Surrogate-model predictions

| Crystal | Functional | Remark | Work of separation [J/m²] |
|---|---|---|---|
| PtSi(011)/YZn(111) | estimated r²SCAN+rVV10 | - | 3.17 |
| CoGa(110)/LuMg(110) | estimated r²SCAN+rVV10 | - | 2.94 |
| P63/mcm Hf5Al3N(10-11) on R-3m RbYS2(10-14) | estimated r²SCAN+rVV10 | this method failed a lab check: work of separation | 1.23 |
| HoTl(111)/Ir(110) | estimated r²SCAN+rVV10 | - | 4.46 |